Within ML-r2SCAN+rVV10 and r2SCAN, CaLa2Te4 (I-42d) is found to have a stabilisation energy of the electron polaron of 19 meV.

Hf15TaRe9Ir8Rh2 (F-43m) was studied in ML-DFT-r2SCAN, where its saturation magnetisation μ_0M_s equals 0.015 T.